ML estimates for possibly hypothetical materials:

The (202̄1) face of Sc₂Mg₄N [P3̄m1] was studied in ML-r²SCAN, where its work function equals 3.48 eV.
Within ML-r²SCAN, a crystalline MoNi gate on a-ZrO₂ (remark: a learned potential made the glass) is found to have a unrelaxed work of separation of 2.78 J/m².
Within ML-r²SCAN, calcium-zirconium-magnesium-palladium amorphous alloy (70 at.% Ca, 17 at.% Zr, 8 at.% Mg and 5 at.% Pd) (remark: a learned potential made the glass) is found to have a density of 2.30 g/cm³.
Within ML-r²SCAN, CdSn2As [P-3m1] is found to have a bulk modulus of 48.7 GPa.
Au in Cu at 650 K was studied in ML-r²SCAN, where its free energy of segregation to grain boundaries equals -0.33 eV.
Within ML-r²SCAN, YRhCuZn [F4̄3m] is found to have an estimated band gap of 0.00 eV.
Within ML-r²SCAN, a-Al₂₃.₁Si₁₅.₄O₅₃.₅N₈ (remark: a learned potential made the glass) is found to have a formation energy of -2.75 eV/atom.
Within ML-r2SCAN+rVV10, NaSiBO₄ [I4̄] is found to have a hole mass of 5.4 m_e.
Within ML-r2SCAN+rVV10, Fr₈FeAg₃P₄S₁₆ [P3m1] is found to have an estimated band gap of 1.04 eV.
Ba(110) on Pt2Si(100) (ThH2 structure) was studied in ML-r2SCAN+rVV10 (remark: this method failed a lab check), where its work of separation equals 2.52 J/m².
Within ML-HSE, a-Y₁₈Si₁₅.₂Al₄.₄Ti₂.₄O₄₂N₁₈ (remark: a learned potential made the glass) is found to have an estimated gap with tail states of 3.80 eV.
Within ML-r2SCAN+rVV10, a stack of two Sn₂BiTe₂ monolayers (remark: this method failed a lab check) is found to have a work of separation of 0.378 J/m².
AgCrP₂O₇ [P2₁/c] (calculated at 300 K) was studied in ML-r2SCAN+U, where its isotopically pure lattice thermal conductivity equals 1.80 W/(m K).
Within ML-r2SCAN+rVV10, Al and In on each other's sites in In3AlAs4 [P-43m] (charge: 0) is found to have an energy to exchange two nearby atoms of -0.07 eV.
Within ML-r²SCAN, V₂Pt₉In [P4/mmm] is found to have a bulk modulus of 242 GPa.
PmScSiO₅ [C2/c] was studied in ML-r2SCAN+rVV10, where its hole mass equals 2.26 m_e.